Predictions of a model fitted to DFT for known or invented materials.

We ran ML-r2SCAN meta-GGA on amorphous In0.8Sn0.12Zn0.08O1.52 (remark: a learned potential made the glass) and found that its static dielectric constant is 15.9.
We ran ML-r2SCAN meta-GGA on tetragonal Mg4Ir [No. 87] and found that its plasma frequency is 4.87 eV.
When TiCo on amorphous HfO2 is calculated with ML-r2SCAN meta-GGA (remark: a learned potential made the glass; this method failed a lab check), the effective work function is 3.70 eV.
When the orthorhombic Nb5P2Ge(201) surface [No. 55] is calculated with ML-r2SCAN meta-GGA, the work function is 4.14 eV.
We ran ML-r²SCAN with HSE06 band edges on a VB2/InGaP2 (110) Schottky contact (remark: this method failed a lab check) and found that its electron barrier is 0.69 eV.
When NiB on O-terminated diamond(001) is calculated with ML-r2SCAN meta-GGA, the interface energy is -1.44 J/m².
We ran ML-r2SCAN meta-GGA on orthorhombic ScPtPd2 [No. 59] and found that its plasma energy in r2SCAN is 4.13 eV.
When a-Si0.7Ge0.3O2/1L-WSe2 is calculated with ML-r²SCAN with hybrid band edges (remark: a learned potential made the glass; this method failed a lab check), the electron barrier is 1.46 eV.